ML-r2SCAN predicts that InGdO3 in Pnma (at 300 K) has a frequency below which heat is carried (90%) of 301 cm-1. ML-r2SCAN gives trigonal FeCo₃Ge₂ in P-3m1 (remark: probably metallic, and in good metals electrons carry most of the heat) a minimum lattice thermal conductivity of 1.26 W/(m K).